Output of a DFT surrogate for materials that may not exist (not simulated directly).

[ML-r²SCAN] PdMnYSi₂ in I-4m2, #119: bulk modulus = 123 GPa
[ML-r²SCAN] AgSnO₅As in C2/c, #15: bulk modulus = 103 GPa